Properties predicted by machine learning for known or invented materials (not first-principles results):

MgIr3P2 [C2/m] by ML-DFT-r2SCAN → formation energy -0.58 eV/atom
germanium (Ge) [R-3m], (01-12)-oriented surface by ML-r2SCAN+D4 → surface energy 1.06 J/m2
In0.9375Ga0.0625As0.75P0.25/GaSb heterojunction on a (001) InAs substrate by ML-HSE06 with spin–orbit coupling (remark: this method failed a lab check) → hole barrier from the first layer into the second -0.63 eV
KTa0.5Sb0.5O3/PbZr0.25Ti0.75O3 on SrTiO3(001) by an ML model of a dielectric-dependent hybrid with spin–orbit coupling (remark: this method failed a lab check) → hole barrier from the first layer into the second -1.68 eV
Ga(SeH)Se [Cc], hydrogen on the gallium site (H_Ga), at the chemical potential limit most favorable to the defect by ML-r2SCAN with HSE06 band edges (remark: further charges may be stable) → formation energy with Fermi level in mid gap 1.12 eV
Ba3TlS4Br [Pnma], (101)-oriented surface, from the bulk band edges by ML-r2SCAN+rVV10 → ionization potential 5.17 eV
C2/c ZnSiO3(110) on Fm-3m Mg2Ge(110) by ML-r2SCAN+rVV10 with HSE06 band edges → valence offset (film less substrate) -4.12 eV
Ti3H8N6Cl18F16 [Fm-3m] by ML-r2SCAN+rVV10 → shear modulus 6.1 GPa
In0.9375Ga0.0625As/In0.1875Al0.8125As0.875Sb0.125 on InP(001) by ML-HSE06 with spin–orbit coupling (remark: this method failed a lab check) → hole barrier from the first layer into the second 0.33 eV
Nb3Se4 (10-10) [P63/m] on Cu2ZnSiS4 (010) [Pmn21] by ML-r2SCAN+rVV10 with HSE06 band edges (remark: this method failed a lab check) → electron barrier 1.17 eV
amorphous Co69Hf18B13 by ML-DFT-r2SCAN (remark: a learned potential made the glass) → density 10.40 g/cm³
Sc3Al5O12 [Ia-3d], scandium-site manganese (Mn_Sc), at the chemical potential limit most favorable to the defect by ML-r2SCAN with HSE06 band edges (remark: further charges may be stable) → formation energy with Fermi level in mid gap 0.84 eV